Estimated by a model fitted to DFT

Pt(111) on Na2O(110) (antifluorite structure) was studied in surrogate r2SCAN+rVV10 (remark: this method failed a lab check: a work of adhesion's change between two substrates), where its interface separation energy equals 1.3 J m⁻².
a film of cubic NiAl(110) on tetragonal TiAl(001) was studied in surrogate r2SCAN+rVV10, where its work of separation per unit area equals 4.12 J m⁻².
a film of tetragonal BaHI(001) on cubic BaZrO3(100) was studied in surrogate r2SCAN+rVV10, where its work of separation per unit area equals 0.26 J m⁻².
Within surrogate r2SCAN+rVV10, a film of cubic TiN(100) on CsCl-type PrCd(100) is found to have a work of separation per unit area of 1.58 J m⁻².
Within surrogate r2SCAN+rVV10, a film of cubic HfRu(100) on tetragonal MnO2(100) (remark: this method failed a lab check: work of separation) is found to have a work of separation per unit area of 4.71 J m⁻².
a film of orthorhombic Nb5B6(010) on cubic SrTe(100) was studied in surrogate r2SCAN+rVV10 (remark: this method failed a lab check: work of separation), where its work of separation per unit area equals 1.36 J m⁻².
R-3m B6As(01-12) on R-3m SrCN2(01-12) was studied in surrogate r2SCAN+rVV10, where its work of separation per unit area equals 1.38 J m⁻².
Im-3m K(110) on I4/mmm In(101) was studied in surrogate r2SCAN+rVV10, where its work of separation per unit area equals 0.77 J m⁻².
Within surrogate r2SCAN+rVV10, Cmcm CaTi2O4(010) on Fd-3m Si(100) (remark: this method failed a lab check: work of separation) is found to have a work of separation per unit area of 2.04 J m⁻².
Within surrogate r2SCAN+rVV10, P4/mmm BaNb4O6(001) on P63/mmc Cd(10-11) is found to have a work of separation per unit area of 0.92 J m⁻².
Fm-3m Rh2P(111) on P63/mcm Hf5Ge3(0001) was studied in surrogate r2SCAN+rVV10, where its work of separation per unit area equals 3.7 J m⁻².
Within surrogate r2SCAN+rVV10, a film of monoclinic Ni3Sn4(20-1) on tetragonal Sn(110) is found to have a work of separation per unit area of 1.99 J m⁻².
Within surrogate r2SCAN+rVV10, R-3c GaF3(01-12) on R-3 BiI3(01-12) is found to have a work of separation per unit area of 0.25 J m⁻².
Within surrogate r2SCAN+rVV10, a film of β-Mo2N(001) on fcc Rh(100) is found to have a work of separation per unit area of 4.24 J m⁻².
Within surrogate r2SCAN+rVV10, P-3m1 Co2AlSi2(01-11) on I4/mmm TaNi2(110) is found to have a work of separation per unit area of 3.91 J m⁻².
Within surrogate r2SCAN+rVV10, a film of fcc Co(100) on cubic MgAl2O4(100) (remark: this method failed a lab check: work of separation) is found to have a work of separation per unit area of 1.7 J m⁻².